Estimated by a model fitted to DFT

Task: estimate the ML-r2SCAN+rVV10 result for a Ti(0001) coating on RuO2(100) (remark: this method has passed no lab check, and failed one on pairs that react).
Answer: ideal work of separation 7.75 J/m^2

Q: What does ML-r2SCAN+rVV10 give for TmTl(111) covered by K(110)?
A: The ideal work of separation is 0.88 J/m^2.

Task: estimate the ML-r2SCAN+rVV10 result for ZnSiAs2(101) covered by ZrGeTe4(010).
Answer: ideal work of separation 0.2 J/m^2

Task: estimate the ML-r2SCAN+rVV10 result for Ta(110) covered by CuAu3(110).
Answer: ideal work of separation 4.11 J/m^2

Task: estimate the ML-r2SCAN+rVV10 result for Lu2Ti2O7(100) covered by Zr3GeO8(001).
Answer: ideal work of separation 1.89 J/m^2

Q: What does ML-r2SCAN+rVV10 give for Fm-3m MgSe(100) on I-42m Cu2CdGeTe4(001)?
A: The ideal work of separation is 0.38 J/m^2.

Task: estimate the ML-r2SCAN+rVV10 result for a Be(0001) coating on Ti-ended Ti2AlN(0001) (remark: this method has passed no lab check, and failed one on pairs that react).
Answer: ideal work of separation 4.61 J/m^2

Task: estimate the ML-r2SCAN+rVV10 result for MgCl2(0001) covered by SnSe(100) [Pnma].
Answer: ideal work of separation 0.22 J/m^2